Neither calculated nor measured, every value below is a machine-learned model's estimate of what the named method would find. Some random noise has been added.

Based on ML-predicted HSE06, the binding energy (neutral pair relative to its separate neutral parts, positive if bound) for P at a site normally held by As and an interstitial S atom in adjacent positions in the AlAs (F-43m) lattice is estimated at 0.3 eV.
[ML-predicted HSE06] The binding energy (neutral pair relative to its separate neutral parts, positive if bound) for monolayer MoS2 with one B atom adsorbed on the sheet sitting right next to Cl on the S sublattice is about 2.84 eV.
Within ML-predicted r2SCAN, the interfacial work of separation for the Sn(100)/B-ended aluminium diboride-type ScB2(11-21) interface with O impurities at 8.6e14 cm⁻² (remark: not checked against measurements) comes to 0.5 J/m².
Our ML-predicted HSE06 estimate of the neutral-state binding energy for a single vanadium interstitial paired with O on the As sublattice at nearest-neighbour distance in In0.5Ga0.5As, with In and Ga in alternate (001) planes (the real alloy is mostly random) is about 1.7 eV.
For a film of Ir(111) on baddeleyite-type HfO2(111) with 8.2 Ti atoms per square nanometre at the interface (remark: not checked against measurements), the work of separation after relaxation at the ML-predicted r2SCAN level of theory is 1.84 J/m2.
In ML-predicted HSE06, the defect-pair binding energy (all species neutral, positive for attraction) associated with ZrO2 (P21/c) with Cr at an interstitial site sitting right next to an interstitial Li atom is 0.7 eV.
The ML-predicted r2SCAN+rVV10 number for the relaxed separation energy per unit area of Na(110) deposited over B at an areal density of 7.8 nm^-2 on TaN(001) (rock salt structure) (remark: this method has passed no lab check, and failed one on pairs that react) is about 1.8 J/m2.
Our ML-predicted r2SCAN estimate of the segregation energy (dopant energy at the best interface site minus that inside the semiconductor) for the Ru_i defect sitting between the Mo3Ge film and the SiGe(110) surface (remark: an idealized interface) is -2.5 eV.
The interstitial binding energy (relative to the existing neutral cluster and a distant neutral interstitial, positive if bound) for the defect in silicon made by adding a single Pt interstitial to a monovacancy with four C substituted in its first shell, according to ML-predicted HSE06, is 1.5 eV.
